Machine-learning estimates, not calculations

{"compound": "C49 ZrSi2(021) on cubic La2O3(110)", "method": "ML-predicted r²SCAN+rVV10", "remark": "this method failed a lab check: work of separation", "work of separation [J/m²]": 1.26}
{"compound": "orthorhombic Pd3Te2(010) on α-Mg3Sb2(0001)", "method": "ML-predicted r²SCAN+rVV10", "remark": "this method failed a lab check: work of separation", "work of separation [J/m²]": 1.45}
{"compound": "trigonal IrGe4(10-11) on trigonal SnS2(0001)", "method": "ML-predicted r²SCAN+rVV10", "remark": "this method failed a lab check: work of separation", "work of separation [J/m²]": 0.37}
{"compound": "CsCl-type NdHg(111) on layered antiperovskite Na4OI2(001)", "method": "ML-predicted r²SCAN+rVV10", "remark": "this method failed a lab check: work of separation", "work of separation [J/m²]": 0.4}
{"compound": "cubic SrMg(100) on tetragonal Zr2Ni(101)", "method": "ML-predicted r²SCAN+rVV10", "work of separation [J/m²]": 2.17}
{"compound": "tetragonal Ga2AsP(001) [zincblende (100)] on orthorhombic SrHfO3(101)", "method": "ML-predicted r²SCAN+rVV10", "work of separation [J/m²]": 1.53}
{"compound": "tetragonal InGaAs2(100) [zincblende (110)] on monoclinic Ba3As14(010)", "method": "ML-predicted r²SCAN+rVV10", "work of separation [J/m²]": 0.51}
{"compound": "P-6m2 LiPd(10-11) on Fd-3m PrMg2(111)", "method": "ML-predicted r²SCAN+rVV10", "work of separation [J/m²]": 1.99}